Values estimated by a neural network for real and hypothetical materials:

formula  symmetry  system  theory  remark  result
cubic Ca3AsN  -  -  ML-r²SCAN  -  effective mass of electrons 0.35 m_0
a-Hf0.74N0.26 (density 2.607 g/cm³)  -  -  ML-r²SCAN  a learned potential made the glass  εs 17.2
Zr2CCl  R-3m  -  ML-r²SCAN  -  compression modulus 92 GPa
AlSb2O6  P42/mnm  -  ML-r²SCAN  -  plasma frequency 2.77 eV
WPdSi  Cmcm  (010) facet  ML-r²SCAN  -  work function Φ 4.75 eV
HfGa3/AlSb (110) interface  -  -  ML-r²SCAN  -  interfacial energy per unit area (γ_int) 1.05 J m⁻²
Gd2La4O9  I4/m  -  ML-r²SCAN  -  shear elastic modulus 48.6 GPa
Y2Sc3Se6  C2/m  -  ML-r²SCAN  -  plasma frequency 4.00 eV
Co0.38Fe0.33Si0.19B0.1 metallic glass  -  -  ML-r²SCAN  a learned potential made the glass  density 7.30 g cm⁻³
KNa2Mg3Sb3  P4/n  (100) facet, from the bulk band edges  ML-r²SCAN  -  IP 3.23 eV
Co/GaN (000-1) interface  -  -  ML-r²SCAN  -  interfacial energy per unit area (γ_int) 2.75 J m⁻²
SrTiO3/SrSnO3 on LaScO3(001)  -  -  an ML model of a dielectric-dependent hybrid+SOC  this method failed a lab check  CBM of SrSnO3 relative to SrTiO3 0.00 eV
Ti(N3)Br  Pnma  -  ML-r²SCAN  -  effective mass of electrons 1.48 m_0
Pd/O-terminated diamond (110) interface  -  -  ML-r2SCAN with HSE06 band edges  this method failed a lab check  Schottky barrier height for electrons 2.96 eV
amorphous Cu52Si38P10  -  -  ML-r²SCAN  a learned potential made the glass  energy of formation ΔEf 0.14 eV atom⁻¹
a-SiO2/a-HfO2 heterostructure with a ternary oxide interlayer of 50 cation% Sc and 50 cation% Ra  -  -  ML-r²SCAN  a learned potential made the glass; this method failed a lab check; the HfO2 is largely crystalline  gate threshold voltage shift -0.690 V
two-layer RuOCl2 slab  -  -  ML-r2SCAN+rVV10  this method failed a lab check  separation energy per unit area 0.270 J m⁻²
Be3Ba on an Al2O3 substrate  -  -  ML-r²SCAN  a learned potential made the glass  work of separation with slabs frozen at the interface geometry 1.97 J m⁻²
ScGaO3  Pna21  (110) facet, from the bulk band edges  ML-HSE  -  IP 7.79 eV
Sc6TcNi5  Cmmm  neutral scandium vacancy, Sc-rich  ML-r²SCAN  -  E_form 2.77 eV
1L MoS2/Mg (10-10)  -  -  ML-r2SCAN+rVV10 with HSE06 band edges  this method failed a lab check  Schottky barrier height for electrons 0.35 eV
ZrAs2O7  P21/c  (10-1) surface, from the bulk band edges  ML-HSE  -  IP 9.87 eV
Rb2NaSbSe4  I-42m  -  ML-HSE  -  predicted VBM–CBM gap 2.51 eV
Ca9As2Se6  Fdd2  -  ML-r2SCAN+rVV10  -  hole effective mass mp* 1.09 m_0